formula & space group & system & functional & result \\
\hline
Au & Fm$\bar{3}$m, No. 225 & (211) facet & ML-RPBE & adsorption energy of OH by RPBE 1.1 eV \\
LiRh$_{3}$Ni & P$\bar{6}$2m, No. 189 & (11$\bar{2}$0) facet & ML-RPBE & adsorption energy of H by RPBE -0.7 eV \\
Pd$_{13}$In$_{3}$ & Amm2, No. 38 & (111) facet & an ML model of the study of adsorption in HSE06 (starting from r²SCAN's structures) & adsorption energy of H by HSE06 -0.7 eV \\
LaGe2 & Fddd & (011) surface & an ML model of the study of adsorption in HSE06 (starting from r²SCAN's structures) & adsorption energy of CO by HSE06 -0.5 eV \\
La$_{2}$Pt$_{4}$AsP$_{3}$ & P$\bar{4}$m2, No. 115 & (001) facet & ML-BEEF-vdW, on RPBE's structures & adsorption energy of C by BEEF-vdW 3.1 eV \\
Zn$_{3}$InGaO$_{6}$ & Cm, No. 8 & (001) facet & an ML model of the study of adsorption in HSE06+D4 (starting from r²SCAN+rVV10's structures) & adsorption energy of CO by HSE06+D4 -0.6 eV \\
Nb$_{28}$S$_{12}$Si$_{2}$C$_{21}$ & P$\bar{3}$, No. 147 & (0001) facet & ML-RPBE & adsorption energy of H by RPBE -0.4 eV \\
Sc$_{4}$Hf$_{3}$AlN$_{8}$ & R$\bar{3}$m, No. 166 & (0001) facet & ML-RPBE & adsorption energy of CO by RPBE -1.1 eV \\